- Ta7In8AsC16 (space group P-1), (011) surface: ML-DFT (r2SCAN) vacuum work function 4.3 eV
- trigonal Ba₃Ge₅Si (space group P31m): ML-r²SCAN+rVV10 predicted Eg 0.0 eV